Values estimated by a neural network for real and hypothetical materials (not calculations).

Compound & Space group & Functional & Result \\
\hline
orthorhombic Na$_4$LiCoF$_8$ & No. 65 & ML-r²SCAN+U & energy separation to the next conduction band of the same spin 0.03 eV \\
hexagonal Ag2ThHfAs2 & P-62m, No. 189 & ML-DFT (r2SCAN) & resistivity scaling figure of merit ρλ for the best axis 21.4 ×10⁻¹⁶ Ω m² \\
orthorhombic Rb$_2$CuI$_2$Cl$_2$ & No. 64 & ML-r²SCAN+rVV10 & effective mass of holes in the c direction 1.18 mₑ \\
orthorhombic OCoSb & No. 62 & ML-r²SCAN+rVV10 & reflectance at the dip 40.7 % \\